Estimated by a model fitted to DFT

2H-moly disulfide (P63/mmc), N_S–C_i center
functional: ML-estimated HSE06
E_bind for neutral defects (positive means attraction): 2.61 eV

zinc-blende gallium monoarsenide (F-43m), V_Ga–Cl_i center
functional: ML-predicted HSE06
E_bind for V_Ga^{-} + Cl_i^{+} -> (V_Ga-Cl_i)^{0} (positive means attraction): 1.8 eV